These calculated values have been blurred a little, so none is exact

bulk hexagonal BN, one Al atom in place of a host B atom paired with substitutional Si on the B site at nearest-neighbour distance by approximate HSE06 => binding energy (positive if they attract) (between neutral defects) 0.24 eV